{"formula": "Ni3O6Pu", "sg": "R-3", "xc": "ML-r2SCAN and HSE06", "highest infrared-active longitudinal optical mode frequency [1/cm]": 694}
{"formula": "Ge4Mn2Y3", "sg": "C2/m", "xc": "ML-r2SCAN", "average volume per atom [Å^3/atom]": 20.1}
{"formula": "Ba21Mg3Sc14Zn", "sg": "P21/m", "xc": "ML-r2SCAN", "energy of the lowest-lying plasmon [eV]": 8.2}
{"formula": "ZrO2", "sg": "Pca21", "case": "V on Zr's site, in the growth that favours it most", "xc": "ML-r2SCAN with HSE06 band edges", "remark": "further charges may be stable", "charge-state 0 formation energy (EF at the VB maximum) [eV]": 1.10}